These calculated values have been blurred a little, so none is exact.

Turning to a solid solution of bromine in cobalt at a temperature of 550 K, the approximate DFT (r2SCAN) free energy of segregation to grain boundaries amounts to about -1.4 eV.
The approximate DFT (r2SCAN) number for the free energy of segregation to grain boundaries of a solid solution of zinc in iridium at a temperature of 900 K is -0.1 eV.
Question: For Zn in Ir at 900 K, what is the free energy of segregation to grain boundaries in approximate DFT (r2SCAN)? Answer: about -0.01 eV.
Question: For N in Ag at 400 K, what is the free energy of segregation to grain boundaries in approximate DFT (r2SCAN)? Answer: about -0.5 eV.
In approximate DFT (r2SCAN), the free energy of segregation to grain boundaries associated with In dissolved in Co (hcp) at 600 K is about -0.2 eV.
The approximate DFT (r2SCAN) result for the free energy of segregation to grain boundaries of a solid solution of silver in nickel at a temperature of 700 K is about -0.6 eV.
For reference, the approximate DFT (r2SCAN) free energy of segregation to grain boundaries for a solid solution of sodium in tungsten at a temperature of 850 K is about -1.11 eV.
We consider a solid solution of mercury in copper at a temperature of 650 K, for which the approximate DFT (r2SCAN) free energy of segregation to grain boundaries is about -0.5 eV.
The value we adopt for the approximate DFT (r2SCAN) free energy of segregation to grain boundaries of a solid solution of manganese in silver at a temperature of 450 K is about -0.1 eV.
